Estimates, from a fitted model

Columns: ML-estimated coefficient of thermal conductivity [W/mK]; ML-estimated bulk modulus [GPa]; ML-estimated melting point [kelvin]; ML-estimated θ_D [kelvins]
MnSiSe4: 2.46 30.7 1000 205
Zr0.96Se0.04CoSb: 15.3 134 2000 392
C2/m Ta2TeS6: 2.77 45.7 1300 220
Hf0.25S0.75O0.982: 4.18 31.5 970 261
Cs2 O16 S4 Sr3 (P2_1/c): 1.08 34.3 1100 282
Sr4TmGa5O13: 2.44 93 1900 391
Bi2 S2 Se1: 1.02 43.2 990 191
Ga1 Ho1 I3 O15 Rb3: 1.11 47.0 1000 265
Ag2 Ga1 Gd1 Se4: 0.53 51 1200 180
GdNaTe2: 1.42 30.4 1500 186
As1 K1 S2: 1.51 15.2 690 188
Cs1 F5 Li1 Y1: 1.14 31.5 1000 258
I4_1/amd Gd0.99In0.01VO4: 8.3 124 2000 398
CsNdTe4: 0.80 28.3 1300 163
Ga1 O3 Tb1: 5.7 188 2100 511
Hf2 La1 Na1 O6: 2.64 158 2500 459
Sb0.1P0.9: 5.5 32.2 900 301
Gd2 O10 Se4 Sr3 (C2/m): 1.52 64 1400 287
Cr4 Se3: 1.97 68 1400 284
In6 Rb11 Sb9: 1.01 18.1 880 140
Ba1 F3 Rb1 (Pm-3m): 1.85 38.1 1300 248
Ge1 Se3 Tl4 (P4/ncc): 0.440 25.4 800 130
P-43m NbCu3Te3.85O0.15: 2.80 35.1 1200 209
Ba2 Cl1 O8 S2 V1: 1.58 45.0 1200 309